Properties predicted by machine learning for materials that may not exist

Calculations on Ba₄O₉Pd₃ (P1) with ML-DFT (r2SCAN) yield a valence-band hole effective mass of 12.8 m0.
With ML-DFT (r2SCAN), we obtain for GaH₅Sr (Pbcm) a valence-band hole effective mass of 0.95 m0.
Calculations on Br₆CaCdFr₂ (P1̄) with ML-r²SCAN+U+rVV10 yield a valence-band hole effective mass of 2.19 m0.
Calculations on KO₆Rb₂Tl₃ (P1) with ML-r²SCAN+rVV10 yield a valence-band hole effective mass of 3.9 m0.
With ML-r²SCAN+rVV10, we obtain for P₂Sr (P2₁/c) a valence-band hole effective mass of 0.83 m0.
With ML-DFT (r2SCAN), we obtain for Ac3GeO6 (P2/m) a valence-band hole effective mass of 3.4 m0.
Calculations on Ni₉O₃₆Rh₂Se₈ (P6₃/m) with ML-r²SCAN+U yield a valence-band hole effective mass of 13.7 m0.
Calculations on AgBa₂Ca₅O₃₂W₈ (P1) with ML-r²SCAN+U+rVV10 yield a valence-band hole effective mass of 9.9 m0.
With ML-r²SCAN+rVV10, we obtain for C₂₀H₂₂Mo₂N₂O₈ (P1̄) a valence-band hole effective mass of 13.9 m0.
With ML-r²SCAN+rVV10, we obtain for FMgPSr (R3̄m) a valence-band hole effective mass of 1.25 m0.
With ML-r²SCAN+rVV10, we obtain for GaLi₃Te₃ (P2₁/c) a valence-band hole effective mass of 0.93 m0.
With ML-r²SCAN+rVV10, we obtain for LaFeH₈C₁₀N₇O₂ (Cc) a valence-band hole effective mass of 18.1 m0.
Calculations on C₁₇H₁₅N₃Se₂ (P1̄) with ML-r²SCAN+rVV10 yield a valence-band hole effective mass of 6.8 m0.
With ML-r²SCAN+rVV10, we obtain for K2Ag2SnTe4 (Fmm2) a valence-band hole effective mass of 0.58 m0.
Calculations on Ba2Cu7O18 (P-1) with ML-r²SCAN+U yield a valence-band hole effective mass of 7.0 m0.
With ML-HSE06 with spin-orbit coupling where it matters, averaged at 300 K, over all directions, we obtain for HgS₅Zn₄ (P2₁) (carriers: both) an average hole effective mass (HSE06) of 1.01 m0.
Calculations on AgBr₆NaSn (P312) with ML-r²SCAN+rVV10 yield a valence-band hole effective mass of 2.79 m0.
With ML-DFT (r2SCAN), we obtain for As₁₀Cs₃Ga₁₃ (R3̄) a valence-band hole effective mass of 0.49 m0.
Calculations on Rb3LaY2Se6 (C2/m) with ML-r²SCAN+rVV10 yield a valence-band hole effective mass of 0.88 m0.
With ML-DFT (r2SCAN), we obtain for O₆ScTeY (P3̄1c) a valence-band hole effective mass of 5.0 m0.
With ML-r²SCAN+rVV10, we obtain for Bi₃F₅O₂ (P2/c) a valence-band hole effective mass of 4.5 m0.
With ML-DFT (r2SCAN), we obtain for AcF₇Sr₂ (P2₁/c) a valence-band hole effective mass of 12.7 m0.
Calculations on FrH₉KRe (Pnma) with ML-DFT (r2SCAN) yield a valence-band hole effective mass of 8.7 m0.
With ML-r²SCAN+rVV10, we obtain for K₅LiO₂Se (P4/mmm) a valence-band hole effective mass of 3.5 m0.